A fitted model's guesses for known or invented materials:

Calculations on BaRhBiSb [P4/nmm] with ML-PBEsol, from the Fermi surface yield an average unscreened plasma frequency of 4.34 eV.
Calculations on Ti3TaGe2C2 [P3m1] with an ML model of the bands' velocities (r2SCAN, with PBEsol's spin-orbit correction) yield a Drude plasma frequency calculated with r2SCAN of 4.40 eV.
With ML-r2SCAN, we obtain for HfTiSb [Pnma] an intraband plasma frequency of 2.37 eV.
With ML-r2SCAN+U, we obtain for TiNiBiPtO8 [P2/m] an intraband plasma frequency of 0.97 eV.
Calculations on La2Fe6Al3 [R-3c] with ML-r2SCAN yield an intraband plasma frequency of 2.09 eV.
With ML-r2SCAN+rVV10, we obtain for Cs3Mn2Y4 [C2/c] an intraband plasma frequency of 1.28 eV.
Calculations on ScCo4Be8 [I4/mmm] with ML-r2SCAN yield an intraband plasma frequency of 4.10 eV.
With ML-r2SCAN, we obtain for Y4Cu2ZnGa [R-3m] an intraband plasma frequency of 3.67 eV.
With ML-r2SCAN, we obtain for Hf3Zr12Bi2N2 [P-6m2] a Drude plasma frequency calculated with r2SCAN of 1.95 eV.
With ML-r2SCAN, we obtain for Y2CdB2 [Cmmm] an intraband plasma frequency of 4.41 eV.
With ML-r2SCAN, we obtain for Ca4IrIn [Pmmm] an intraband plasma frequency of 2.94 eV.
With ML-r2SCAN, we obtain for BaCaN [F-43m] an intraband plasma frequency of 2.48 eV.
With ML-r2SCAN, we obtain for KMgZr2V12C7N [P-42m] an intraband plasma frequency of 2.49 eV.
Calculations on Y3Fe3Ir8Rh4W6 [R3] with ML-r2SCAN yield an intraband plasma frequency of 1.94 eV.
With ML-r2SCAN, we obtain for Zr3Be4B4 [I4/mmm] an intraband plasma frequency of 4.09 eV.
Calculations on Nb3Ru4Cu [Pmmm] with ML-r2SCAN yield an intraband plasma frequency of 3.55 eV.
Calculations on YRhBi [Pnma] with ML-r2SCAN yield an intraband plasma frequency of 3.45 eV.
With ML-r2SCAN, we obtain for Ho2AlZn17As [R-3m] an intraband plasma frequency of 4.21 eV.
With ML-r2SCAN, we obtain for Zr2Ag [I4/mmm] an intraband plasma frequency of 3.79 eV.
Calculations on AgGa7 [Fm-3m] with ML-r2SCAN yield an intraband plasma frequency of 9.59 eV.
Calculations on HfVRh6 [P4/mmm] with ML-r2SCAN yield an intraband plasma frequency of 5.27 eV.
Calculations on TaPd5 [Cmmm] with ML-r2SCAN yield an intraband plasma frequency of 3.86 eV.
With ML-r2SCAN, we obtain for Mg4Zn2In5 [P2/m] an intraband plasma frequency of 7.06 eV.
With ML-r2SCAN, we obtain for RuIr3 [C2/m] an intraband plasma frequency of 9.00 eV.
With ML-r2SCAN, we obtain for CaFeNiP2 [I-4m2] an intraband plasma frequency of 2.80 eV.
Calculations on La2NiN2 [I4/mmm] with ML-r2SCAN yield an intraband plasma frequency of 1.91 eV.
With ML-r2SCAN, we obtain for Cr3GaB [Pm-3m] an intraband plasma frequency of 2.29 eV.
With ML-r2SCAN+rVV10, from the Fermi surface, we obtain for Al3Se2 [R-3m] an average unscreened plasma frequency of 3.83 eV.
Calculations on Ta3Si [Fmmm] with ML-r2SCAN yield an intraband plasma frequency of 2.75 eV.
Calculations on Ta3N2 [P63/mmc] with ML-r2SCAN+rVV10 yield an intraband plasma frequency of 4.12 eV.
With ML-r2SCAN, we obtain for ZrZnAlGe [Pmmm] an intraband plasma frequency of 6.36 eV.
With ML-r2SCAN, we obtain for La2YC [P-3m1] an intraband plasma frequency of 2.48 eV.